RbInBr4 (Pnna); ML-HSE06 hybrid DFT; optical refractive index: 1.7
Ho$_4$P$_3$S (I4/mmm); ML-r2SCAN meta-GGA; interband ε$_2$ at 1 eV: 0.6